## Al2GeSiTe6 (R-3)
ML-r2SCAN+rVV10 results
elastic shear modulus: 16 GPa

## Sr3Zr2Cu4 (Amm2)
ML-r2SCAN results
elastic shear modulus: 18 GPa

## ZnNiCaO4 (No. 74)
ML-r2SCAN+U results
elastic shear modulus: 53 GPa

## Sc4PtPdSe2 (No. 42)
ML-r2SCAN+rVV10 results
elastic shear modulus: 39 GPa

## Zr8Ti2Cu2Pd3Au8 (No. 99)
ML-r2SCAN results
elastic shear modulus: 59 GPa

## Zr5ScPb3 (P63/mcm)
ML-r2SCAN results
elastic shear modulus: 57 GPa

## Ti6GeBi (No. 200)
ML-PBEsol results
elastic shear modulus: 48 GPa

## La2Pd6Si (No. 164)
ML-r2SCAN results
elastic shear modulus: 33 GPa